Properties predicted by machine learning:

ML-r2SCAN+rVV10 run on cubic K2S (110) with a cubic PdAs2 (100) overlayer (remark: this method failed a lab check) finished: work of separation = 0.7 J/m²